Estimates, from a fitted model

# ML-estimated Debye temperature [kelvin]; ML-estimated energy of formation [eV/atom]
Ta0.16Mo0.84Si, 580 -0.47
YH3S3, 310 -0.98
LaCo6Ge6, 460 -0.37
LuIn2, 200 -0.49
Bi2Y, 170 -0.68
SrFe2As0.8P1.2, 340 -0.77
Cr2ZnTe4, 220 -0.47
PdGdGa, 220 -0.89